PbTi in contact with a-Al2O3, with 4.5 interfacial O atoms per nm²
functional: ML-r2SCAN
remark: a learned potential made the glass
unrelaxed work of adhesion: 2.1 J/m²

RbNdTa2O7 [P21], Nd migration by the vacancy mechanism, charge: 1, path: the easiest
functional: ML-r2SCAN on a learned potential's paths
migration energy ΔE_m: 3.2 eV

Si/a-Al0.6Si0.4O0.38N0.88 interface
functional: ML-r2SCAN with hybrid band edges
remark: a learned potential made the glass; this method failed a lab check
electron barrier height: 1.4 eV

orthorhombic Hg2CuAlO4F [Fmmm]
functional: ML-r2SCAN
high-frequency dielectric constant: 4.8

orthorhombic Si3CO4 [Cmcm]
functional: ML-r2SCAN
incompressibility: 105 GPa

monoclinic La3Mg7Hg4 [C2/m], (100) surface plane
functional: ML-r2SCAN
work function φ: 3.1 eV

GaAs0.5Sb0.5/In0.3125Al0.6875As on GaAs(001)
functional: ML-HSE06+SOC
remark: this method failed a lab check
E_v(GaAs0.5Sb0.5) - E_v(In0.3125Al0.6875As): 0.9 eV

monoclinic RbCuPu2S4 [Cm]
functional: ML-r2SCAN
ε(0): 16

tetragonal ZrAl3(001) on orthorhombic CaH2(011), coincidence cell 3
functional: ML-r2SCAN+rVV10 with HSE06 band edges
remark: this method failed a lab check
electron barrier height: 1.1 eV

interface of In0.875Ga0.125P with AlAs0.625Sb0.375 on a (001) GaAs substrate
functional: ML-HSE06+SOC
remark: this method failed a lab check
E_v(In0.875Ga0.125P) - E_v(AlAs0.625Sb0.375): -0.5 eV

AgScP2Se6 [P-31c], As on Se's site, in the growth that favours it most
functional: ML-r2SCAN+rVV10 with HSE06 band edges
remark: further charges may be stable
formation energy ΔE_f with the Fermi level at the center of the bandgap: 0.9 eV

orthorhombic CuCoCl3 [Pnma]
functional: ML-r2SCAN+U+rVV10
incompressibility: 35 GPa

orthorhombic HfAl [Cmcm], (112) surface plane
functional: ML-r2SCAN
work function φ: 4.1 eV

TiN(001) on LaPO4(010) (monazite structure)
functional: ML-r2SCAN+rVV10
remark: this method failed a lab check
reversible work per unit area to separate the interface into two free surfaces: 0.7 J/m²

Ca3SbP [Pnma], (001) surface, from the bulk band edges
functional: ML-HSE06
ionization energy: 3.0 eV

Y4AlTe3 [Pm-3m]
functional: ML-r2SCAN
shear modulus G: 35 GPa

PdSb on GaN(0001)
functional: ML-r2SCAN with HSE06 band edges
remark: this method failed a lab check
electron barrier height: 0.9 eV

ScPd2Ga on InAlAs2(001)
functional: ML-r2SCAN
energy per unit interface area: 0.4 J/m²

Ag6Ir3Br3O8 [C2/c]
functional: ML-HSE06
predicted bandgap: 0.2 eV

trigonal CaMgCu6O8 [P3m1]
functional: ML-TASK
predicted bandgap: 0.3 eV

TaNi2Ga on Si(001)
functional: ML-r2SCAN with HSE06 band edges
remark: this method failed a lab check
electron barrier height: 0.5 eV

rhombohedral Sc3B3N [R-3m], (0001) surface plane
functional: ML-r2SCAN
specific surface energy: 1.5 J/m²

tetragonal BaYRhMn4Si2 [I4mm]
functional: ML-r2SCAN
predicted bandgap: 0.0 eV

a-SiO2/a-HfO2 interface with P–Sc oxide interlayer (cation ratio 75:25)
functional: ML-r2SCAN
remark: a learned potential made the glass; this method failed a lab check; the HfO2 is largely crystalline
shift in threshold voltage: -0.39 V